Predictions of a model fitted to DFT.

With ML-r2SCAN+rVV10 with HSE06 band edges, we obtain for Ni on Mg's site in Mg3Be2Hg3Te4S4 (space group P-43m) (remark: further charges may be stable) a (+/0) CTL above the VBM of 0.21 eV. With ML-HSE06, we obtain for neodymium at the mercury position (NdHg) in wurtzite-stannite Cu2HgSiSe4 (remark: further charges may be stable; 4f levels left out) a (+/0) CTL above the VBM of 1.05 eV. With ML-HSE06, we obtain for interstitial fluorine (F_i) in Ca2Mg3F10 (space group C2/m) (remark: further charges may be stable) a (+/0) CTL above the VBM of 0.67 eV. With ML-r2SCAN+rVV10 with HSE06 band edges, we obtain for a scandium antisite on the protactinium site (ScPa) in Cs2Sc2PaS6 (space group C2/m) (remark: further charges may be stable) a (+/0) CTL above the VBM of 0.57 eV. Calculations on a nitrogen antisite on the aluminum site (NAl) in Mg3Al2N4 (space group C2/c) with ML-HSE06 (remark: further charges may be stable) yield a (+/0) CTL above the VBM of 1.64 eV. Calculations on nickel at the cesium position (NiCs) in CsAlCr2O8 (space group C2/m) with ML-r2SCAN with HSE06 band edges (remark: further charges may be stable) yield a (+/0) CTL above the VBM of 2.19 eV. Calculations on antimony at the tin position (SbSn) in kesterite AgCuZnSnSe4 with ML-r2SCAN+rVV10 with HSE06 band edges (remark: further charges may be stable) yield a (+/0) CTL above the VBM of 0.46 eV. With ML-r2SCAN with HSE06 band edges, we obtain for the phosphorus vacancy (VP) in CaMgSnP6 (space group I-42d) (remark: further charges may be stable) a (+/0) CTL above the VBM of 0.99 eV. With ML-DD-RSH-CAM, we obtain for indium at the cadmium position (InCd) in ordered Mg0.75Cd0.25Te (space group P-43m) (remark: further charges may be stable) a (+/0) CTL above the VBM of 2.78 eV. With ML-DD-RSH-CAM, we obtain for phosphorus at the sulfur position (PS) in K2AsS3 (space group C2/m) (remark: further charges may be stable) a (+/0) CTL above the VBM of 1.83 eV. Calculations on interstitial oxygen (O_i) in magnesium titanate (MgTiO3) (space group R-3) with ML-HSE06 (remark: further charges may be stable) yield a (+/0) CTL above the VBM of 1.31 eV. Calculations on carbon at the nitrogen position (CN) in Mg2Si11N16 (space group P4_2/mbc) with ML-r2SCAN with HSE06 band edges (remark: further charges may be stable) yield a (+/0) CTL above the VBM of 0.58 eV. With ML-r2SCAN with HSE06 band edges, we obtain for the phosphorus vacancy (VP) in ordered In0.75Al0.25P (space group P-43m) (remark: further charges may be stable) a (+/0) CTL above the VBM of 1.26 eV. Calculations on zirconium at the gold position (ZrAu) in K3Ba2Bi4AuO9 (space group C222) with ML-HSE06 (remark: further charges may be stable) yield a (+/0) CTL above the VBM of 1.65 eV. Calculations on F vacancy in Cs3Ba4NbF16 (space group Pa-3) with ML-HSE06 (remark: further charges may be stable) yield a (+/0) CTL above the VBM of 5.29 eV. With ML-r2SCAN with HSE06 band edges, we obtain for thulium at the zinc position (TmZn) in ZnSn2O5 (space group Cmcm) (remark: further charges may be stable; 4f levels left out) a (+/0) CTL above the VBM of 2.70 eV. With ML-HSE06, we obtain for F on O's site in Ga3O3(PO4) (space group R3m) (remark: further charges may be stable) a (+/0) CTL above the VBM of 5.20 eV. With ML-r2SCAN with HSE06 band edges, we obtain for a niobium antisite on the lutetium site (NbLu) in lutetium niobate (LuNbO4) (space group C2/c) (remark: further charges may be stable) a (+/0) CTL above the VBM of 4.16 eV. With ML-HSE06, we obtain for aluminum at the zinc position (AlZn) in ZnBe2Te3 (space group Cc) (remark: further charges may be stable) a (+/0) CTL above the VBM of 2.34 eV. With ML-HSE06, we obtain for interstitial cerium (Ce_i) in Ba2Ce3S8 (space group C2/m) (remark: further charges may be stable) a (+/0) CTL above the VBM of 2.14 eV. Calculations on silicon at the aluminum position (SiAl) in Ba3Al4O9 (space group P-1) with ML-DD-RSH-CAM (remark: further charges may be stable) yield a (+/0) CTL above the VBM of 6.91 eV. With ML-HSE06, we obtain for nitrogen at the zinc position (NZn) in Ba2ZnSb2 (space group Ibam) (remark: further charges may be stable) a (+/0) CTL above the VBM of 0.29 eV. Calculations on interstitial hydrogen (H_i) in SrTiSiO5 (space group C2/c) with ML-r2SCAN with HSE06 band edges (remark: further charges may be stable) yield a (+/0) CTL above the VBM of 3.87 eV. With ML-r2SCAN+rVV10 with HSE06 band edges, we obtain for Dy on Mg's site in Mg4Se3S (space group Pmn21) (remark: further charges may be stable; 4f levels left out) a (+/0) CTL above the VBM of 3.47 eV.